Neural-network predictions

Ca0.5Pb0.5HfO3/PbHf0.5Ti0.5O3 on LaInO3(001) | an ML model of a dielectric-dependent hybrid + spin-orbit coupling (remark: this method failed a lab check) | E<sub>v</sub>(Ca<sub>0.5</sub>Pb<sub>0.5</sub>HfO<sub>3</sub>) - E<sub>v</sub>(PbHf<sub>0.5</sub>Ti<sub>0.5</sub>O<sub>3</sub>): 0.1 eV
La0.5Bi0.5LuO3/PbSnO3 on SrSnO3(001) | an ML model of a dielectric-dependent hybrid + spin-orbit coupling (remark: this method failed a lab check) | E<sub>v</sub>(La<sub>0.5</sub>Bi<sub>0.5</sub>LuO<sub>3</sub>) - E<sub>v</sub>(PbSnO<sub>3</sub>): 0.4 eV
β-AlGaO<sub>3</sub>/β-Al<sub>0.5</sub>In<sub>0.25</sub>Ga<sub>1.25</sub>O<sub>3</sub> heterostructure, strained to β-Al<sub>0.5</sub>In<sub>0.25</sub>Ga<sub>1.25</sub>O<sub>3</sub> (001) | an ML model of a dielectric-dependent hybrid + spin-orbit coupling (remark: this method failed a lab check) | E<sub>v</sub>(β-AlGaO<sub>3</sub>) - E<sub>v</sub>(β-Al<sub>0.5</sub>In<sub>0.25</sub>Ga<sub>1.25</sub>O<sub>3</sub>): -0.2 eV
SrHfO<sub>3</sub>/BiInO<sub>3</sub> heterostructure, strained to Ba<sub>0.5</sub>Sr<sub>0.5</sub>TiO<sub>3</sub> (001) | an ML model of a dielectric-dependent hybrid + spin-orbit coupling (remark: this method failed a lab check) | E<sub>v</sub>(SrHfO<sub>3</sub>) - E<sub>v</sub>(BiInO<sub>3</sub>): -1.3 eV
SrSnO<sub>3</sub>/PbHfO<sub>3</sub> heterostructure, strained to NaSbO<sub>3</sub> (001) | an ML model of a dielectric-dependent hybrid + spin-orbit coupling (remark: this method failed a lab check) | E<sub>v</sub>(SrSnO<sub>3</sub>) - E<sub>v</sub>(PbHfO<sub>3</sub>): -1.6 eV
β-Ga<sub>2</sub>O<sub>3</sub>/β-(Al<sub>x</sub>Ga<sub>1−x</sub>)<sub>2</sub>O<sub>3</sub> (x = 0.125) heterostructure, strained to β-Ga<sub>2</sub>O<sub>3</sub> (010) | an ML model of a dielectric-dependent hybrid + spin-orbit coupling (remark: this method failed a lab check) | E<sub>v</sub>(β-Ga<sub>2</sub>O<sub>3</sub>) - E<sub>v</sub>(β-Al<sub>0.25</sub>Ga<sub>1.75</sub>O<sub>3</sub>): 0.0 eV
β-(In<sub>x</sub>Ga<sub>1−x</sub>)<sub>2</sub>O<sub>3</sub> (x = 0.125)/β-Al<sub>0.25</sub>In<sub>0.25</sub>Ga<sub>1.5</sub>O<sub>3</sub> heterostructure, strained to β-In<sub>0.5</sub>Ga<sub>1.5</sub>O<sub>3</sub> (−201) | an ML model of a dielectric-dependent hybrid + spin-orbit coupling (remark: this method failed a lab check) | E<sub>v</sub>(β-In<sub>0.25</sub>Ga<sub>1.75</sub>O<sub>3</sub>) - E<sub>v</sub>(β-Al<sub>0.25</sub>In<sub>0.25</sub>Ga<sub>1.5</sub>O<sub>3</sub>): 0.0 eV
Sr<sub>0.5</sub>Pb<sub>0.5</sub>Sn<sub>0.75</sub>Ti<sub>0.25</sub>O<sub>3</sub>/K<sub>x</sub>Na<sub>1−x</sub>NbO<sub>3</sub> (x = 0.5) heterostructure, strained to PbHfO<sub>3</sub> (001) | an ML model of a dielectric-dependent hybrid + spin-orbit coupling (remark: this method failed a lab check) | E<sub>v</sub>(Sr<sub>0.5</sub>Pb<sub>0.5</sub>Sn<sub>0.75</sub>Ti<sub>0.25</sub>O<sub>3</sub>) - E<sub>v</sub>(K<sub>0.5</sub>Na<sub>0.5</sub>NbO<sub>3</sub>): 0.3 eV